Surrogate-model predictions

ML-predicted r2SCAN+rVV10 gives cubic LiZn (111)/orthorhombic Cu2SnTe3 (101) an interfacial work of separation of 1.37 J m⁻².
ML-predicted r2SCAN+rVV10 gives hexagonal Ti3AlC2 (0001)/rhombohedral PrAlO3 (0001) (remark: this method failed a lab check: work of separation) an interfacial work of separation of 2.1 J m⁻².